Estimates, from a fitted model

For each compound: ML-estimated lattice constant a [angstroms]; ML-estimated heat of formation [eV/atom]; ML-estimated room-temperature thermal conductivity [W/(cm K)]; ML-estimated bulk modulus [GPa]
KTbSe2 [P63/mmc]: 4.181 -2.00 0.0255 38.9
K2Ge3 [P4/mbm]: 9.81 -0.23 0.0138 23.4
CuGa2S4 [P-3m1]: 4.889 -0.80 0.0328 50
Si0.75Ge0.25OsNbO [P4/nmm]: 5.124 -1.19 0.080 239
TbAsS4 [I41/acd]: 9.46 -1.03 0.0200 47.3
LaCdZn2 [Fm-3m]: 7.20 -0.36 0.191 60
HoCo3.27Al1.73 [P6/mmm]: 6.48 -0.45 0.195 135
Li3InN2 [Ia-3]: 6.36 -0.49 0.074 91
EuGeSbO6 [P312]: 5.265 -2.36 0.071 145
FeNiIn [P63/mmc]: 4.831 -0.09 0.167 113
Ti3Os [Pm-3n]: 5.223 -0.39 0.169 170
Er2RuO2 [I4/mmm]: 4.209 -2.51 0.110 154
LiGa2Eu [Fm-3m]: 5.607 -0.47 0.118 41.8
Se(TiSn)6 [P6/mmm]: 5.986 -0.55 0.0304 106
Ti0.9Nb0.1 [Im-3m]: 6.42 -0.01 0.122 102
La2AsO [P4/nmm]: 4.956 -2.51 0.100 87